Surrogate-model predictions

formula & functional & remark & result \\
\hline
R-3m TlBiTe2(0001) on R-3c Ga2O3(10-11) & ML-estimated r2SCAN+rVV10 & - & work of separation (WoS) 0.56 J/m² \\
TaSb2(001) [C2/m]/Ti(10-10) [P63/mmc] stack & ML-estimated r2SCAN+rVV10 & - & work of separation (WoS) 3.73 J/m² \\
ThN(100) [Fm-3m]/Tl(0001) [P63/mmc] stack & ML-estimated r2SCAN+rVV10 & - & work of separation (WoS) 1.34 J/m² \\
K(110) on TiSi(110) (FeB structure) & ML-estimated r2SCAN+rVV10 & this method has passed no lab check, and failed one on pairs that react & interfacial cleavage energy 0.94 J/m² \\